Surrogate-model predictions

* beta-Si3N4 (P6_3/m, no. 176), complex of iron incorporated on the silicon sublattice and boron incorporated on the silicon sublattice: ML-DFT-HSE06 complex binding energy (energy released on pairing) for p-type limit, EF = Ev 0.52 eV
* monoclinic ZrO2 (P21/c), Li on Zr's site next to a vacancy of O: ML-DFT-HSE06 complex binding energy (energy released on pairing) for neutral pair from neutral constituents 6.57 eV
* 4H-SiC (P6_3mc, no. 186), complex of scandium incorporated on the silicon sublattice and oxygen incorporated on the carbon sublattice: ML-DFT-HSE06 (remark: shallow levels aren't counted) transition level ε(-/0) measured from the VBM 2.76 eV
* InGaZnO4 (P2/m, no. 10), complex of an indium monovacancy and iron incorporated on the indium sublattice, ordered mixed crystal: ML-predicted DFT-HSE06 (remark: shallow levels aren't counted) transition level ε(0/+) measured from the VBM 0.51 eV
* 2H-WSe2, complex of oxygen at an interstitial site and indium incorporated on the tungsten sublattice: ML-DFT-HSE06 complex binding energy (energy released on pairing) for EF = Ev + Eg/2 0.05 eV
* wurtzite GaN, complex of beryllium at an interstitial site and tantalum incorporated on the gallium sublattice: ML-predicted DFT-HSE06 complex binding energy (energy released on pairing) for neutral pair from neutral constituents 0.79 eV
* β-Ga2O3 (C2/m, no. 12), complex of a native gallium interstitial and carbon incorporated on the gallium sublattice: estimated DFT-HSE06 (remark: shallow levels aren't counted) transition level ε(0/+) measured from the VBM 3.85 eV
* α-Al2O3 (R-3c, no. 167), complex of cadmium incorporated on the aluminum sublattice and boron incorporated on the aluminum sublattice: estimated DFT-HSE06 (remark: shallow levels aren't counted) transition level ε(+/2+) measured down from the CBM 7.87 eV
* α-quartz SiO2 (P3221), C on O's site next to Sc on Si's site: ML-predicted DFT-HSE06 (remark: shallow levels aren't counted) transition level ε(3-/2-) measured from the VBM 6.14 eV
* cubic CdTe, complex of oxygen incorporated on the tellurium sublattice and arsenic incorporated on the tellurium sublattice: ML-predicted DFT-HSE06 complex binding energy (energy released on pairing) for EF = Ev + Eg/2 0.1 eV
* ordered Hf0.5Zr0.5O2 (Pc, no. 7), complex of chromium at an interstitial site and tungsten incorporated on the hafnium sublattice, ordered mixed crystal: estimated DFT-HSE06 (remark: shallow levels aren't counted) transition level ε(2-/-) measured down from the CBM 0.86 eV
* wurtzite AlN (P63mc), Br on N's site next to Ti on Al's site: ML-predicted DFT-HSE06 (remark: shallow levels aren't counted) transition level ε(+/2+) measured from the VBM 3.39 eV
* B1 MgO, complex of a magnesium-on-oxygen antisite and lutetium incorporated on the magnesium sublattice: ML-DFT-HSE06 (remark: shallow levels aren't counted) transition level ε(-/0) measured from the VBM 4.58 eV
* ferroelectric orthorhombic HfO2, complex of yttrium incorporated on the hafnium sublattice and arsenic incorporated on the oxygen sublattice: estimated DFT-HSE06 (remark: shallow levels aren't counted) transition level ε(4+/6+) measured from the VBM 1.16 eV
* rutile SnO2 (P42/mnm), N on O's site next to interstitial Co: ML-DFT-HSE06 complex binding energy (energy released on pairing) for (N_{O}-Co_{i})^{0} formed from N_{O}^{-} + Co_{i}^{+} 0.92 eV
* ZrSiO4 (I41/amd), B on Si's site next to Mn on Si's site: estimated DFT-HSE06 complex binding energy (energy released on pairing) for EF = Ev + Eg/2 0.05 eV